Crystal	Symmetry	Case	Method	Remark	Result
La2 O1 S2	P2_1/c, No. 14	pair of O_S and S_O antisite defects, charge: 0	ML-r²SCAN	-	antisite pair formation energy (nearby sites) 2.1 eV
Pr2NbVIBrO7	P21	-	ML-r2SCAN+U	-	hole mass 1.9 m_e
Bi6 O15 S2 (010) surface	Ccc2, No. 37	from the bulk band edges	ML-r²SCAN	-	ionization energy 6.8 eV
Pt1 Sb2	Pa-3, No. 205	neutral vacant Pt site, platinum chemical potential at its upper limit	ML-r²SCAN	-	E_f 3.7 eV
film of RhTe (10-10) on B (11-20)	-	-	ML-r2SCAN+rVV10	this method failed a lab check	work of separation 2.0 J/m²
Dy1 Li1 O16 Sc6 W2	P1, No. 1	-	ML-HSE06	4f levels left out	predicted bandgap energy 1.9 eV
Cl2 F49 Gd1 I7 Tc7	P2_1, No. 4	-	ML-r2SCAN+rVV10	-	ΔEf -2.2 eV atom⁻¹
SrAu2SnSe4	C2221	-	ML-r²SCAN	-	predicted bandgap energy 0.8 eV
F1 La4 P1 S10 Sc4	P1, No. 1	-	ML-r²SCAN	-	G 38 GPa
Mg5 Pt6 Ta1 (010) surface	Cmmm, No. 65	-	ML-r²SCAN	-	work function φ 4.2 eV
amorphous SiO2/HfO2 with an oxide layer of 50% Po and 50% V	-	-	ML-r²SCAN	a learned potential made the glass; this method failed a lab check; the HfO2 is largely crystalline	ΔVth -0.79 V
non-crystalline SiYTaON (17 at.% Si, 11.1 at.% Y, 8.9 at.% Ta, 42.8 at.% O and 20.1 at.% N)	-	-	ML-HSE06	a learned potential made the glass	predicted E_gap (incl. tail states) 3.8 eV
Al1 Ni5 P1	P4/mmm, No. 123	-	ML-r²SCAN	-	plasma frequency ωp 2.8 eV
Ac (111) on top of CuGaTe2 (110)	-	-	ML-r2SCAN+rVV10 with HSE06 band edges	this method failed a lab check	n-type Schottky barrier height 0.5 eV
non-crystalline Te-Ge-Ga (26 at.% Ge and 6 at.% Ga, balance Te)	-	-	ML-r2SCAN+rVV10	a learned potential made the glass	formation energy E_f 0.0 eV atom⁻¹
Ce1 K2 Nb2 O8	P2_1/c, No. 14	-	ML-r²SCAN	-	G 31 GPa